# Approximate values from a learned model (not first-principles results)

ScLiP2Se6 bilayer
functional: ML-r2SCAN+rVV10
remark: this method failed a lab check
work of separation: 0.238 J/m²

Ca2ZrN3O (Pm-3m)
functional: ML-DFT-r2SCAN
shear modulus: 67 GPa

monoclinic Nd2MoVO6 (P2_1/c)
functional: ML-DFT-HSE06
electronic dielectric constant: 5.32

MnPS3(001) (C2/m)/RbNdS2(10-14) (R-3m)
functional: ML-r2SCAN+rVV10
remark: this method failed a lab check
work of separation: 0.30 J/m²

monoclinic NbPd2Au6 (C2/m)
functional: ML-DFT-r2SCAN
shear modulus: 42.2 GPa

CaP(10-10) (P-62m)/Si(110) (Fd-3m) interface, fit 2
functional: ML-r2SCAN+rVV10 with HSE06 band edges
valence band offset ΔEv (positive if lower in Si): -0.14 eV

Sb (Cmce), dilute Si solute
functional: ML-r2SCAN+rVV10
enthalpy of solution from the pure element: 0.67 eV

monoclinic Cd(IO3)2 (P2_1/c), (10-2) surface plane, from the bulk band edges
functional: ML-r2SCAN+U
ionisation energy: 7.31 eV

YGa contact to AlN(10-10)
functional: ML-r2SCAN with HSE06 band edges
remark: this method failed a lab check
Ec − EF at the interface: 2.43 eV

triclinic Sc8Cu8O19 (P1), neutral oxygen-site vacancy, O-rich regime
functional: ML-DFT-r2SCAN
E_f: 2.34 eV

Zr0.83Y0.17O1.915 glass
functional: ML-r2SCAN+rVV10
remark: a learned potential made the glass
ΔEf: -3.71 eV/atom

Mg3Ge (Pm-3m)
functional: ML-DFT-r2SCAN
electron-phonon resistivity at 300 K: 13.7 uOhm cm

Zr3GeO8(001) (I-42m)/CaGe2O5(10-1) (P-1)
functional: ML-r2SCAN+rVV10
remark: this method failed a lab check
work of separation: 1.58 J/m²

orthorhombic C14H16N2S2 (Immm)
functional: ML-DFT-HSE06
electronic dielectric constant: 3.05

Al7PN8 (Cm), Ir on N's site
functional: ML-DFT-HSE06
remark: further charges may be stable
ε(0/−) − Ev: 2.68 eV

Sb26Si30Te44 glass
functional: ML-r2SCAN+D3
remark: a learned potential made the glass
estimated electronic band gap ignoring tail states: 1.12 eV

monoclinic DyTaO4 (C2/c), absolute temperature 300 K
functional: ML-DFT-r2SCAN
lattice thermal conductivity κl in the absence of isotopic disorder: 5.8 W/(m K)

amorphous Si12As24Te64
functional: ML-DFT-r2SCAN
remark: a learned potential made the glass
total dielectric constant (electronic + ionic): 20.4

orthorhombic Co2GaSn2 (Immm), tin hopping between interstitial positions, path: the easiest
functional: ML-r2SCAN on a learned potential's paths
migration barrier Em: 0.39 eV

triclinic Hf3TaMn8 (P1), (010) surface plane
functional: ML-DFT-r2SCAN
ΔE_OH* (r2SCAN): -2.31 eV

TiNb5Rh6 (I41/acd)
functional: ML-DFT-r2SCAN
unscreened plasma frequency: 4.35 eV

AgZn6Al2 (C2/m)
functional: ML-DFT-r2SCAN
unscreened plasma frequency: 7.67 eV

PbTi0.25Ge0.75O3/NaNbO3 heterostructure grown on SrHfO3(001)
functional: an ML model of a dielectric-dependent hybrid + spin-orbit coupling
remark: this method failed a lab check
valence band offset ΔEv (positive if lower in NaNbO3): 0.60 eV

In0.58Ge0.24Ba0.18O1.53 glass
functional: ML-DFT-r2SCAN
remark: a learned potential made the glass
total dielectric constant (electronic + ionic): 13.7

cubic TbAlZn2Cu2P2Se10 (P23)
functional: ML-DFT-r2SCAN
electronic dielectric constant: 7.72

MgS(100) (Fm-3m)/TiO2(110) (P4_2/mnm) interface
functional: ML-r2SCAN+rVV10 with HSE06 band edges
valence band offset ΔEv (positive if lower in TiO2): 1.87 eV

monoclinic Ca2TmScO5 (C2/c)
functional: ML-DFT-r2SCAN
electron effective mass: 0.97 mₑ

hexagonal Ba3Sb2P (P-62m)
functional: ML-r2SCAN+rVV10
enthalpy of formation: -1.21 eV/atom

ZrLu–a-Al2O3 interface
functional: ML-DFT-r2SCAN
remark: a learned potential made the glass
work of separation with slabs frozen at the interface geometry: 3.91 J/m²

amorphous N51Hf49 oxide
functional: ML-r2SCAN with HSE06's shift
remark: a learned potential made the glass; this method failed a lab check
estimated band gap energy by the Tauc method: 4.27 eV

monolayer PtSe2 on Sn(101)
functional: ML-r2SCAN+rVV10
unrelaxed interfacial cleavage energy: 0.48 J/m²

Ga0.39Ti0.36Al0.25O1.68 glass
functional: ML-r2SCAN with HSE06's shift
remark: a learned potential made the glass; this method failed a lab check
estimated band gap energy by the Tauc method: 4.33 eV